Surrogate-model predictions

ML-predicted HSE06 predicts that the Ru_C-V_C pair in diamond (remark: shallow levels aren't counted) has a transition level above valence band (+1/0) of 1.77 eV.

ML-predicted HSE06 predicts that the nearest-neighbour configuration of the Fe_La substitutional defect and one Ni atom in place of a host La atom in rhombohedral LaAlO3 in R-3c has a binding energy, neutral complex from neutral partners of 0.39 eV.

ML-predicted HSE06 predicts that an Y atom occupying an In site next to an In vacancy in cubic In2O3 has a binding energy with pair and constituents neutral of 0.33 eV.

ML-estimated HSE06 predicts that the interstitial I atom in the +1 charge state in BN (hexagonal) has a migration energy of 0.25 eV.

ML-predicted HSE06 gives the Fe interstitial immediately neighbouring Cl at a site normally held by Si in silicon (remark: shallow levels aren't counted) a (+1/0) level measured from the valence band maximum of 0.84 eV.

ML-predicted HSE06 predicts that the Ba_Ga-Cu_i pair in zinc-blende GaAs in F-43m has a binding energy (positive if they attract) (Ba_Ga(0) + Cu_i(+1) → Ba_Ga–Cu_i(+1)) of 0.41 eV.

ML-predicted HSE06 predicts that Te on the N site paired with a N vacancy in charge state +2 in wurtzite AlN has an energy barrier for diffusion (excluding formation) of 4.78 eV.

estimated HSE06 gives the V_Hf defect and interstitial Li side by side in o-HfO2 in Pca21 (remark: shallow levels aren't counted) a E_C − ε(+1/0) of 4.64 eV.